Q: What does ML-HSE06 + SOC give for In0.5Al0.5Sb/In0.875Al0.125As0.5625P0.4375 on InP0.8125Sb0.1875(001) (remark: this method failed a lab check)?
A: The valence-band offset (In0.5Al0.5Sb minus In0.875Al0.125As0.5625P0.4375) is 0.88 eV.

Task: estimate the ML-HSE06 + SOC result for an Al0.1875Ga0.8125As0.5P0.5/Al0.125Ga0.875As0.1875Sb0.8125 heterostructure, pseudomorphic on GaAs(001) (remark: this method failed a lab check).
Answer: valence-band offset (Al0.1875Ga0.8125As0.5P0.5 minus Al0.125Ga0.875As0.1875Sb0.8125) -1.17 eV

Task: estimate the ML-HSE06 + SOC result for Si0.6875Ge0.3125/Si0.96875Ge0.03125 on AlAs0.75P0.25(001) (remark: this method failed a lab check).
Answer: valence-band offset (Si0.6875Ge0.3125 minus Si0.96875Ge0.03125) 0.16 eV

Q: What does ML-HSE06 + SOC give for an In0.875Ga0.125As/In0.25Ga0.75Sb heterostructure, pseudomorphic on GaSb(001) (remark: this method failed a lab check)?
A: The valence-band offset (In0.875Ga0.125As minus In0.25Ga0.75Sb) is -0.62 eV.

Q: What does ML-HSE06 + SOC give for Zn0.4375Cd0.5625Se/Al0.3125Ga0.6875As0.5Sb0.5 on GaAs(001) (remark: this method failed a lab check)?
A: The valence-band offset (Zn0.4375Cd0.5625Se minus Al0.3125Ga0.6875As0.5Sb0.5) is -1.25 eV.

Task: estimate the ML-HSE06 + SOC result for an AlAs/GaAs0.9375Sb0.0625 heterostructure, pseudomorphic on GaAs(001) (remark: this method failed a lab check).
Answer: valence-band offset (AlAs minus GaAs0.9375Sb0.0625) -0.71 eV

Task: estimate the ML-HSE06 + SOC result for In0.9375Al0.0625As/Al0.625Ga0.375As0.375Sb0.625 on InP(001) (remark: this method failed a lab check).
Answer: valence-band offset (In0.9375Al0.0625As minus Al0.625Ga0.375As0.375Sb0.625) -0.19 eV

Task: estimate the ML-HSE06 + SOC result for an In0.375Ga0.625P/AlAs heterostructure, pseudomorphic on AlP0.625Sb0.375(001) (remark: this method failed a lab check).
Answer: valence-band offset (In0.375Ga0.625P minus AlAs) 0.17 eV

Task: estimate the ML-HSE06 + SOC result for an In0.1875Al0.8125As0.9375Sb0.0625/InP heterostructure, pseudomorphic on InAs0.5625P0.4375(110) (remark: this method failed a lab check).
Answer: valence-band offset (In0.1875Al0.8125As0.9375Sb0.0625 minus InP) 0.22 eV

Task: estimate the ML-HSE06 + SOC result for In0.5625Ga0.4375As/In0.625Al0.3125Ga0.0625As on GaSb(001) (remark: this method failed a lab check).
Answer: valence-band offset (In0.5625Ga0.4375As minus In0.625Al0.3125Ga0.0625As) 0.18 eV

Task: estimate the ML-HSE06 + SOC result for an In0.5625Ga0.4375As/In0.125Ga0.875P heterostructure, pseudomorphic on GaAs(110) (remark: this method failed a lab check).
Answer: valence-band offset (In0.5625Ga0.4375As minus In0.125Ga0.875P) 0.62 eV

Task: estimate the ML-HSE06 + SOC result for an Al0.125Ga0.875As/In0.625Ga0.375As0.0625P0.9375 heterostructure, pseudomorphic on GaAs(001) (remark: this method failed a lab check).
Answer: valence-band offset (Al0.125Ga0.875As minus In0.625Ga0.375As0.0625P0.9375) 0.29 eV

Q: What does ML-HSE06 + SOC give for a Si0.6875Ge0.3125/In0.25Ga0.75As0.5P0.5 heterostructure, pseudomorphic on GaP(110) (remark: this method failed a lab check)?
A: The valence-band offset (Si0.6875Ge0.3125 minus In0.25Ga0.75As0.5P0.5) is 0.01 eV.

Task: estimate the ML-HSE06 + SOC result for an In0.8125Al0.125Ga0.0625As/Al0.3125Ga0.6875P0.125Sb0.875 heterostructure, pseudomorphic on InAs(001) (remark: this method failed a lab check).
Answer: valence-band offset (In0.8125Al0.125Ga0.0625As minus Al0.3125Ga0.6875P0.125Sb0.875) -0.43 eV

Task: estimate the ML-HSE06 + SOC result for a Si0.8125Ge0.1875/Si heterostructure, pseudomorphic on GaP(001) (remark: this method failed a lab check).
Answer: valence-band offset (Si0.8125Ge0.1875 minus Si) 0.18 eV

Task: estimate the ML-HSE06 + SOC result for an InAs0.125P0.875/In0.375Al0.625As0.9375Sb0.0625 heterostructure, pseudomorphic on InP(001) (remark: this method failed a lab check).
Answer: valence-band offset (InAs0.125P0.875 minus In0.375Al0.625As0.9375Sb0.0625) -0.17 eV

Task: estimate the ML-HSE06 + SOC result for a Hg0.3125Zn0.6875Se0.5625Te0.4375/CdS heterostructure, pseudomorphic on InP(001) (remark: this method failed a lab check).
Answer: valence-band offset (Hg0.3125Zn0.6875Se0.5625Te0.4375 minus CdS) 1.26 eV

Task: estimate the ML-HSE06 + SOC result for a GaAs0.875P0.125/Al0.4375Ga0.5625As heterostructure, pseudomorphic on Al0.1875Ga0.8125P(110) (remark: this method failed a lab check).
Answer: valence-band offset (GaAs0.875P0.125 minus Al0.4375Ga0.5625As) 0.19 eV

Q: What does ML-HSE06 + SOC give for an Al0.5Ga0.5As0.0625Sb0.9375/Al0.4375Ga0.5625As0.0625Sb0.9375 heterostructure, pseudomorphic on InAs(001) (remark: this method failed a lab check)?
A: The valence-band offset (Al0.5Ga0.5As0.0625Sb0.9375 minus Al0.4375Ga0.5625As0.0625Sb0.9375) is -0.03 eV.

Task: estimate the ML-HSE06 + SOC result for an Al0.3125Ga0.6875P0.6875Sb0.3125/In0.5625Al0.4375As heterostructure, pseudomorphic on GaAs(001) (remark: this method failed a lab check).
Answer: valence-band offset (Al0.3125Ga0.6875P0.6875Sb0.3125 minus In0.5625Al0.4375As) 0.10 eV

Task: estimate the ML-HSE06 + SOC result for In0.6875Ga0.3125As0.5625P0.4375/Al0.375Ga0.625As0.9375Sb0.0625 on GaAs(001) (remark: this method failed a lab check).
Answer: valence-band offset (In0.6875Ga0.3125As0.5625P0.4375 minus Al0.375Ga0.625As0.9375Sb0.0625) 0.07 eV

Q: What does ML-HSE06 + SOC give for In0.25Al0.1875Ga0.5625N/Al0.5Ga0.5N on ZnO(0001) (remark: this method failed a lab check)?
A: The valence-band offset (In0.25Al0.1875Ga0.5625N minus Al0.5Ga0.5N) is 0.30 eV.

Task: estimate the ML-HSE06 + SOC result for Hg0.0625Mg0.9375S0.875Se0.125/In0.625Al0.375As on ZnS0.0625Se0.9375(001) (remark: this method failed a lab check).
Answer: valence-band offset (Hg0.0625Mg0.9375S0.875Se0.125 minus In0.625Al0.375As) -2.10 eV

Task: estimate the ML-HSE06 + SOC result for a GaAs/ZnS0.4375Te0.5625 heterostructure, pseudomorphic on In0.5625Al0.4375As(001) (remark: this method failed a lab check).
Answer: valence-band offset (GaAs minus ZnS0.4375Te0.5625) 0.51 eV